Properties predicted by machine learning for known or invented materials (not calculations):

amorphous Y34Al34Si32 oxide
functional: an ML model of a learned potential
density (d): 3.6 g/cm³

junction between InxAl1−xN (x = 0.125) and In0.1875Al0.4375Ga0.375N, pseudomorphic on GaN(0001)
functional: ML-HSE06 + SOC
remark: this method failed a lab check
valence band offset (In0.125Al0.875N relative to In0.1875Al0.4375Ga0.375N): -0.4 eV

(010) yavapaiite-type BaO8P2Sn surface, from the bulk band edges
functional: ML-HSE
ionization potential: 9.5 eV

amorphous SiO2/HfO2 gate stack with 50% Ce–50% Be oxide dipole layer
functional: ML-r²SCAN
remark: a learned potential made the glass; this method failed a lab check; the HfO2 is largely crystalline
threshold-voltage change (ΔV_TH): -0.32 V

C14H12Co3N2O12 (#2)
functional: ML-r²SCAN+rVV10
electron band mass: 7 m_0

CCrGaV (#164)
functional: ML-r²SCAN
ρ(300 K): 46 μΩ-cm

Al8P7S3 (#1)
functional: ML-r²SCAN
estimated bandgap energy: 0.0 eV

B2CoZr (#21)
functional: ML-r²SCAN
shear modulus G: 160 GPa

Au3GeBi (Imma), (013) surface
functional: an ML model of the study of adsorption in HSE06+D4 (starting from r²SCAN's structures)
adsorption energy E_ads of H2O calculated using HSE06 with the D4 dispersion correction: -0.4 eV

Mo(Zn) alloy at 600 K
functional: ML-r²SCAN
free energy of solute segregation to grain boundaries: -0.6 eV

In2Si5Sn2Ge2O19 (C2/m), interstitial Ga
functional: an ML model of the study of a defect (r²SCAN, against HSE06's band edges)
remark: further charges may be stable
ΔH_f of the defect at E_F = E_VBM + E_g/2 in its most favorable growth limit: 2.9 eV

Cu2ZnSnS4 (100) on top of InSe (0001) [P6_3/mmc]
functional: ML-r²SCAN+rVV10
remark: this method failed a lab check
ideal work of separation (W_sep): 0.1 J m⁻²